Estimates, from a fitted model

Columns: ML-estimated C_13 [GPa]; ML-estimated formation enthalpy [eV atom⁻¹]; ML-estimated volume modulus [GPa]; ML-estimated thermal conductivity [W/(m K)]; ML-estimated characteristic Debye temperature [K]
Mn3Se5: 29.9 -0.63 48.7 1.92 240
Br2F9SbZn: 9.0 -1.79 17.3 0.93 200
Al5CeFe: 49.7 -0.40 97 5.6 440
BaSrNd2O5: 63 -3.41 103 1.28 360
hexagonal CrGe2 (P6222, No. 180): 63 -0.04 121 4.07 480
Tl0.9Ag0.1InSe2: 16.1 -0.55 28.0 0.479 150
tetragonal Sn0.4In0.6 (I41/amd, No. 141): 33.2 -0.03 42.8 34.3 140
hexagonal CrB1.25N0.75 (P6/mmm, No. 191): 105 -0.59 260 33.2 920
Li9P5Zn3: 16.0 -0.71 45.1 3.64 490
Cs0.4Rb0.6NbF6: 8.5 -3.29 13.4 0.97 180
hexagonal CaPt (P63/mmc, No. 194): 55 -0.85 82 86 220